Estimates for ideal, clean interfaces

{"compound": "Fm-3m Li2S(111) on I-42d CuInSe2(101)", "method": "ML-r2SCAN+rVV10", "interfacial work of separation [J/m^2]": 0.4}
{"compound": "WC (101̄1)/Sb₂TeSe₂ (0001)", "method": "ML-r2SCAN+rVV10", "remark": "this method failed a lab check: work of separation", "interfacial work of separation [J/m^2]": 1.54}
{"compound": "Pca21 ZrO2(110) on I-43d Bi4Si3O12(110)", "method": "ML-r2SCAN+rVV10", "interfacial work of separation [J/m^2]": 1.52}
{"compound": "Hf (0001)/corundum-type Ga₂O₃ (112̄0) interface", "method": "ML-r2SCAN+rVV10", "remark": "this method failed a lab check: a work of adhesion's change between two substrates", "interfacial work of separation [J/m^2]": 4.03}
{"compound": "RuO₂ (110)/CsH (100)", "method": "ML-r2SCAN+rVV10", "remark": "this method failed a lab check: work of separation", "interfacial work of separation [J/m^2]": 0.84}
{"compound": "P4/mmm CuAu(110) on Fm-3m Ag(100)", "method": "ML-r2SCAN+rVV10", "interfacial work of separation [J/m^2]": 2.45}
{"compound": "PtIn₂ (110)/YIr₂ (110)", "method": "ML-r2SCAN+rVV10", "interfacial work of separation [J/m^2]": 2.95}
{"compound": "Nb₃Al₂C (100)/Li (100)", "method": "ML-r2SCAN+rVV10", "interfacial work of separation [J/m^2]": 2.23}